Machine-learning estimates, not calculations

{"formula": "I4/mmm TaNi2(112) on P63/mmc Ti(10-10)", "xc": "surrogate r2SCAN+rVV10", "work of separation [J/m²]": 4.94}
{"formula": "rhombohedral CaCN2 (01-12)/cubic LaAlO3 (110)", "xc": "surrogate r2SCAN+rVV10", "work of separation [J/m²]": 1.51}
{"formula": "tetragonal CdSnP2 (110)/tetragonal Si3Ge (210) [diamond structure (310)]", "xc": "surrogate r2SCAN+rVV10", "work of separation [J/m²]": 1.97}
{"formula": "orthorhombic TiSi (001)/tetragonal NbP (101)", "xc": "surrogate r2SCAN+rVV10", "work of separation [J/m²]": 2.83}
{"formula": "cubic CoAl (100)/rhombohedral CdCl2 (0001)", "xc": "surrogate r2SCAN+rVV10", "remark": "this method failed a lab check: work of separation", "work of separation [J/m²]": 1.31}
{"formula": "TiN (001) on top of Ni2Si (100)", "xc": "surrogate r2SCAN+rVV10", "remark": "this method has passed no lab check, and failed one on pairs that react", "work of separation [J/m²]": 2.08}
{"formula": "Pm-3m TiRu(100) on C2/m GaTe(20-1)", "xc": "surrogate r2SCAN+rVV10", "remark": "this method failed a lab check: work of separation", "work of separation [J/m²]": 1.44}
{"formula": "I4/mmm In(001) on Pa-3 RuSe2(100)", "xc": "surrogate r2SCAN+rVV10", "remark": "this method failed a lab check: work of separation", "work of separation [J/m²]": 1.26}
{"formula": "hexagonal TaS2 (0001)/hexagonal TaGe2 (10-10)", "xc": "surrogate r2SCAN+rVV10", "work of separation [J/m²]": 1.67}
{"formula": "cubic CoSi (111)/rhombohedral B6As (0001)", "xc": "surrogate r2SCAN+rVV10", "remark": "this method failed a lab check: work of separation", "work of separation [J/m²]": 3.81}
{"formula": "cubic KH (110)/cubic SrTiO3 (100)", "xc": "surrogate r2SCAN+rVV10", "work of separation [J/m²]": 1.37}
{"formula": "hexagonal Mg (0001)/cubic MgSe2 (100)", "xc": "surrogate r2SCAN+rVV10", "remark": "this method failed a lab check: work of separation", "work of separation [J/m²]": 2.36}